Neural-network predictions.

amorphous Te72Al14Y8Sr6 oxynitride with 24% N; ML-DFT (r2SCAN) (remark: a learned potential made the glass); formation energy -1.57 eV/atom